Au6CuAg (P4/mmm) / ML-r2SCAN / plasma frequency 8.0 eV
Zr3Se2 (#164) / ML-HSE06 / estimated band gap 0.0 eV
LaCoCa (P-62m), (10-11) surface / ML-r2SCAN / work function 2.6 eV
Ca3Mg9Fe8O20 (#8) / ML-HSE06, on the structure from r²SCAN / electronic permittivity 3.9
ScInAl2S6 (R3m) / ML-r2SCAN / shear modulus 24 GPa
K2HgO2 (#4) / ML-r²SCAN+rVV10 / bulk modulus 31 GPa
Sr8Ni15O20(GeO6)(O2)7 (Pm) / ML-r²SCAN+U / formation energy -1.4 eV per atom
FeGa2Al (#102), native iron interstitial (Fe_i) / ML-DD-RSH-CAM (remark: further charges may be stable) / transition level above valence band (+1/0) 0.6 eV
GdBi2InO6 (#14) / ML-r2SCAN / electron effective mass 1.0 electron masses
BaMnTeO6 (#149), calculated at 300 K / ML-r²SCAN+U / isotopically pure lattice thermal conductivity 8 W/(m K)
a-ZrO2 with a Co3Fe metal gate, interfacial oxygen 4.5 nm⁻² / ML-r2SCAN (remark: a learned potential made the glass) / unrelaxed work of separation 2.7 J/m²
V2MoRu (#225) / ML-r2SCAN / phonon-limited resistivity at 300 K 13 μΩ cm
CdMgSe (Cd fraction 0.75)/ZnMgTe (Zn fraction 0.375) heterojunction grown on ZnTe(110) / ML-HSE06+SOC (remark: this method failed a lab check) / hole barrier from the first layer into the second -0.7 eV
CuBSe2 (#122), substitutional fluorine on the selenium site (F_Se) / ML-HSE06 (remark: further charges may be stable) / transition level above valence band (0/-1) 1.5 eV
amorphous Y48Sb38Ta14 oxynitride with 25% N / an ML model of a learned potential / density 5.7 g/cm³
a-In15As13Te5Se67 (at.%) / ML-r²SCAN+rVV10 (remark: a learned potential made the glass) / Young's modulus 20 GPa
HfSeTe (R-3), (11-26) surface / ML-r2SCAN / surface energy 0.3 J/m²
a-Nb2O5–TiO2–PbO (41.8 mol% Nb2O5, 42.6 mol% TiO2, 15.6 mol% PbO) / ML-r²SCAN+rVV10 (remark: a learned potential made the glass) / density 4.7 g/cm³
TiSnO3 (#55) / ML-HSE06 / electronic permittivity 6.2
La0.5Bi0.5ScO3/CaTiO3 heterojunction grown on La0.5Y0.5AlO3(001) / an ML model of a dielectric-dependent hybrid+SOC (remark: this method failed a lab check) / hole barrier from the first layer into the second 1.1 eV
body-centered cubic Na(110) deposited on tetragonal ZnCN2(110) / ML-r²SCAN+rVV10 with HSE06 band edges (remark: this method failed a lab check) / electron barrier 1.7 eV
Zn2Cu3Pt5 (#191) / ML-r2SCAN / estimated band gap 0.0 eV
PtVO4 (#109) / ML-r²SCAN+U / estimated band gap 0.8 eV
a-ZrO2 with a Zn3Sb metal gate / ML-r2SCAN (remark: a learned potential made the glass) / unrelaxed work of separation 0.8 J/m²